Properties predicted by machine learning (not first-principles results):

Formula  Symmetry  Theory  Result
HfTaW$_2$  R3m  ML-DFT-r2SCAN  mean sound speed 2.52 km/s
Ce$_2$NiSn$_6$  Cmmm  ML-DFT-r2SCAN  elastic constant C$_{44}$ 42.0 GPa